Q: What does ML-hybrid DFT (HSE06) give for an O-on-F antisite defect in Ba4Ge8Cl3O18F (space group Fdd2) (remark: further charges may be stable)?
A: The ε(+1/0) − Ev is 0.71 eV.

Task: estimate the ML-r2SCAN with HSE06 band edges result for interstitial Te in CuGaTe2 (space group I-42d) (remark: further charges may be stable).
Answer: ε(+1/0) − Ev 0.17 eV

Task: estimate the ML-hybrid DFT (HSE06) result for S incorporated on the F sublattice in Ba3HfF10 (space group Cmcm) (remark: further charges may be stable).
Answer: ε(+1/0) − Ev 3.72 eV

Task: estimate the ML-r2SCAN+rVV10 with HSE06 band edges result for a Cd-on-Ag antisite defect in Al6Cd4Ag2Se3S9 (space group I-4) (remark: further charges may be stable).
Answer: ε(+1/0) − Ev 2.43 eV

Task: estimate the ML-hybrid DFT (HSE06) result for interstitial Nb in K2Ba5Nb8O26 (space group Cm) (remark: further charges may be stable).
Answer: ε(+1/0) − Ev 3.34 eV

Q: What does ML-DD-RSH-CAM give for Al incorporated on the Zn sublattice in CaZn2As2 (space group Pnma) (remark: further charges may be stable)?
A: The ε(+1/0) − Ev is 1.03 eV.

Task: estimate the ML-hybrid DFT (HSE06) result for Sr incorporated on the Ca sublattice in CaBi6V4O20 (space group P-1) (remark: further charges may be stable).
Answer: ε(+1/0) − Ev 0.47 eV

Q: What does ML-r2SCAN+rVV10 with HSE06 band edges give for Cr incorporated on the Si sublattice in SiS2 (space group Ibam) (remark: further charges may be stable)?
A: The ε(+1/0) − Ev is 0.32 eV.

Q: What does ML-hybrid DFT (HSE06) give for F incorporated on the O sublattice in moctezumite (PbUTe2O8) (remark: further charges may be stable)?
A: The ε(+1/0) − Ev is 1.98 eV.

Q: What does ML-r2SCAN with HSE06 band edges give for Al incorporated on the Zn sublattice in zinc-blende ZnTe (remark: further charges may be stable)?
A: The ε(+1/0) − Ev is 2.23 eV.

Task: estimate the ML-r2SCAN+rVV10 with HSE06 band edges result for interstitial Fe in Mg4FeS5 (space group R-3m) (remark: further charges may be stable).
Answer: ε(+1/0) − Ev 2.11 eV